Estimates, from a fitted model

Columns: ML-estimated formation enthalpy per atom [eV/atom]; ML-estimated θ_D [K]; ML-estimated volume per atom [Å³]; ML-estimated thermal conductivity [W/(cm K)]
Sr4Tl2ZnCu2O10 | -1.86 320 14.1 0.0196
YGa3 | -0.59 280 19.3 0.418
Cd0.6Mn0.4S | -0.84 230 23 0.0269
La3CCl5 | -2.27 240 26 0.0116
Zr2WP2O12 | -2.89 440 14.6 0.0363
Ti2Pt | -0.71 340 15.9 0.159
Hf5Si4 | -0.89 370 17.5 0.167
Ba2TaBO6 | -3.21 350 14.5 0.0261
Ga2SiO5 | -2.61 600 11.0 0.065
Sr4P6O19 | -2.95 430 13.5 0.0203
HfSiS2O8 | -2.33 390 13.1 0.0314
Dy2Ge5O13 | -2.51 480 11.9 0.0416
CdP | -0.17 260 21 0.0234
SrWO3 [Pm-3m] | -2.57 440 12.7 0.60
TaCu2 | -0.01 330 13.6 0.458
SrTe2 | -1.29 200 35 0.0142